Properties predicted by machine learning for possibly hypothetical materials (not calculations).

* triclinic HfZrMn2In4O12 (P-1, #2): ML-r²SCAN+U+rVV10 shear modulus 67 GPa
* trigonal Mg4AlIn2Pd5Pt6 (P-3, #147): ML-r2SCAN meta-GGA shear modulus 50 GPa
* tetragonal Ba2PdPt3As4 (P-4m2, #115): ML-r2SCAN meta-GGA shear modulus 37.2 GPa
* Pd2HgZn2 (I4mm): ML-r²SCAN+rVV10 shear modulus 32.7 GPa
* tetragonal AuAl5Te8 (P-42m, #111): ML-r²SCAN+rVV10 shear modulus 19.3 GPa
* hexagonal Co3Cu2Si3 (P-62m, #189): ML-r2SCAN meta-GGA shear modulus 94 GPa
* BaSr4InBrO6 (P4/nmm): ML-r2SCAN meta-GGA shear modulus 39.9 GPa
* Sc3RhGa3Sn2 (P-62m): ML-r2SCAN meta-GGA shear modulus 51 GPa
* Au(SO3)Br (P-1): ML-r²SCAN+rVV10 shear modulus 7.9 GPa
* cubic ON2 (Pa-3, #205): ML-r2SCAN meta-GGA shear modulus 8.4 GPa
* triclinic CsDyY2S5 (P1, #1): ML-r²SCAN+rVV10 shear modulus 24.7 GPa
* Eu2Zn5Mo5 (P-3m1): ML-r2SCAN meta-GGA shear modulus 47.1 GPa